ML estimates for possibly hypothetical materials:

[ML-r2SCAN meta-GGA] Se2Au in Pnma: imaginary part of the interband dielectric function at 0.75 eV = 10.8
[ML-r2SCAN meta-GGA] Sr2Ag4Ge3Al in R3: imaginary part of the interband dielectric function at 0.75 eV = 43.1
[ML-r2SCAN meta-GGA] PrEr3Sn4Te4 in P-62m: imaginary part of the interband dielectric function at 0.75 eV = 13.8
[ML-r2SCAN meta-GGA] Y3SiTe2 in Immm: imaginary part of the interband dielectric function at 0.75 eV = 0.98
[ML-r2SCAN meta-GGA] La2RhCuZn in P2_1/m: imaginary part of the interband dielectric function at 0.75 eV = 56
[ML-r2SCAN meta-GGA] ScZr2Zn3 in P-3m1: imaginary part of the interband dielectric function at 0.75 eV = 21.9
[ML-r2SCAN meta-GGA] LaIn2Ga2SiP4Au2 in Fmm2: imaginary part of the interband dielectric function at 0.75 eV = 10.5
[ML-r²SCAN+rVV10] Y5Cu2Te2 in Cmce: imaginary part of the interband dielectric function at 0.75 eV = 36.1
[ML-r2SCAN meta-GGA] YGe5Ga7 in Imm2: imaginary part of the interband dielectric function at 0.75 eV = 82
[ML-r2SCAN meta-GGA] CaNi5P3 in Cmcm: imaginary part of the interband dielectric function at 0.75 eV = 41.5
[ML-r2SCAN meta-GGA] Sr2In3Pt in R-3m: imaginary part of the interband dielectric function at 0.75 eV = 45.2
[ML-r2SCAN meta-GGA] ScZr2Ga in P4/mmm: imaginary part of the interband dielectric function at 0.75 eV = 55
[ML-r2SCAN meta-GGA] Hf3Pd4As4 in R3m: imaginary part of the interband dielectric function at 0.75 eV = 11.9
[ML-r2SCAN meta-GGA] Mg3Zn2GePd in Cmcm: imaginary part of the interband dielectric function at 0.75 eV = 42.7
[ML-r2SCAN meta-GGA] NiAu2Ga4 in Imm2: imaginary part of the interband dielectric function at 0.75 eV = 49.3
[ML-r2SCAN meta-GGA] SrLa3Pt2 in Pmc2_1: imaginary part of the interband dielectric function at 0.75 eV = 41.8
[ML-r2SCAN meta-GGA] Rh5Pt4Mg in Pmmm: imaginary part of the interband dielectric function at 0.75 eV = 115
[ML-r2SCAN meta-GGA] Ba2AgY6Ga in C2/m: imaginary part of the interband dielectric function at 0.75 eV = 36.9
[ML-r2SCAN meta-GGA] Mg5Cu6In in Immm: imaginary part of the interband dielectric function at 0.75 eV = 28.1
[ML-r2SCAN meta-GGA] Sr6Ge9Pt3Rh in Ama2: imaginary part of the interband dielectric function at 0.75 eV = 32.0
[ML-r²SCAN+rVV10] Sn8Sb3Te4S in R-3m: imaginary part of the interband dielectric function at 0.75 eV = 17.6
[ML-r²SCAN+U] RbMn3Ga4O12 in Im-3: imaginary part of the interband dielectric function at 0.75 eV = 3.05
[ML-r2SCAN meta-GGA] LiY4Mg3 in R-3m: imaginary part of the interband dielectric function at 0.75 eV = 26.1
[ML-r²SCAN+rVV10] Y3Cu2 in Cmc2_1: imaginary part of the interband dielectric function at 0.75 eV = 55